ML estimates (not simulated directly):

monoclinic Ca5 Cd1 Te6 in C2/m was studied in ML-r2SCAN+rVV10, where its ΘD equals 240 K.

Within ML-r²SCAN, monoclinic Al5 Ga14 Np2 in P2_1/c is found to have a ΘD of 289 K.